Estimated by a model fitted to DFT

We ran estimated r2SCAN+rVV10 on a R32 Ni3Se2(01-12)/P4/mmm CoPt(101) stack and found that its work of separation (WoS) is 1.82 J/m².